{"compound": "amorphous aluminum hafnium zirconium oxide (Hf/(Al+Hf+Zr) = 0.43, Zr/(Al+Hf+Zr) = 0.1)", "method": "ML-r2SCAN with HSE06's shift", "remark": "a learned potential made the glass; this method failed a lab check", "predicted Tauc gap [eV]": 5.57}
{"compound": "amorphous aluminum zirconium oxide (Zr/(Al+Zr) = 0.31)", "method": "ML-r2SCAN with HSE06's shift", "remark": "a learned potential made the glass; this method failed a lab check", "predicted Tauc gap [eV]": 5.51}
{"compound": "amorphous Se-Ge-As-S (31 at.% Ge, 10 at.% As and 7 at.% S, balance Se)", "method": "ML-r2SCAN with HSE06's shift", "remark": "a learned potential made the glass; this method failed a lab check", "predicted Tauc gap [eV]": 1.45}
{"compound": "amorphous Sb-Si-Se (33 at.% Si and 33 at.% Se, balance Sb)", "method": "ML-r2SCAN with HSE06's shift", "remark": "a learned potential made the glass; this method failed a lab check", "predicted Tauc gap [eV]": 0.96}
{"compound": "amorphous magnesium boron silicon oxide (B/(Mg+B+Si) = 0.32, Si/(Mg+B+Si) = 0.15)", "method": "ML-r2SCAN with HSE06's shift", "remark": "a learned potential made the glass; this method failed a lab check", "predicted Tauc gap [eV]": 5.98}
{"compound": "amorphous Hf45Ba26Si16Al13 oxide", "method": "ML-r2SCAN with HSE06's shift", "remark": "a learned potential made the glass; this method failed a lab check", "predicted Tauc gap [eV]": 5.70}
{"compound": "amorphous silicon calcium aluminum oxide (Ca/(Si+Ca+Al) = 0.22, Al/(Si+Ca+Al) = 0.04)", "method": "ML-r2SCAN with HSE06's shift", "remark": "a learned potential made the glass; this method failed a lab check", "predicted Tauc gap [eV]": 6.77}
{"compound": "amorphous silicon calcium oxide (Si₀.₉₆Ca₀.₀₄O₁.₉₆)", "method": "ML-r2SCAN with HSE06's shift", "remark": "a learned potential made the glass; this method failed a lab check", "predicted Tauc gap [eV]": 7.61}
{"compound": "amorphous silicon magnesium aluminum oxide (Si₀.₉₁Mg₀.₀₆Al₀.₀₃O₁.₉₂₅)", "method": "ML-r2SCAN with HSE06's shift", "remark": "a learned potential made the glass; this method failed a lab check", "predicted Tauc gap [eV]": 7.37}
{"compound": "amorphous hafnium aluminum tantalum oxide (Al/(Hf+Al+Ta) = 0.32, Ta/(Hf+Al+Ta) = 0.25)", "method": "ML-r2SCAN with HSE06's shift", "remark": "a learned potential made the glass; this method failed a lab check", "predicted Tauc gap [eV]": 5.00}
{"compound": "amorphous As-Sb-Ge (25 at.% Sb and 17 at.% Ge, balance As)", "method": "ML-r2SCAN with HSE06's shift", "remark": "a learned potential made the glass; this method failed a lab check", "predicted Tauc gap [eV]": 0.50}
{"compound": "amorphous H56B44 oxynitride with 54% N", "method": "ML-r2SCAN with HSE06's shift", "remark": "a learned potential made the glass; this method failed a lab check", "predicted Tauc gap [eV]": 5.39}
{"compound": "amorphous Te-Sn-Se-Sb (11 at.% Sn, 11 at.% Se and 10 at.% Sb, balance Te)", "method": "ML-r2SCAN with HSE06's shift", "remark": "a learned potential made the glass; this method failed a lab check", "predicted Tauc gap [eV]": 0.41}
{"compound": "amorphous hafnium silicon aluminum oxide (Si/(Hf+Si+Al) = 0.36, Al/(Hf+Si+Al) = 0.22)", "method": "ML-r2SCAN with HSE06's shift", "remark": "a learned potential made the glass; this method failed a lab check", "predicted Tauc gap [eV]": 5.94}
{"compound": "amorphous Ga-Al-O (cation ratio Ga:Al = 91:9)", "method": "ML-r2SCAN with HSE06's shift", "remark": "a learned potential made the glass; this method failed a lab check", "predicted Tauc gap [eV]": 3.42}
{"compound": "amorphous Se48Hf32Co20 oxide", "method": "ML-r2SCAN with HSE06's shift", "remark": "a learned potential made the glass; this method failed a lab check", "predicted Tauc gap [eV]": 4.46}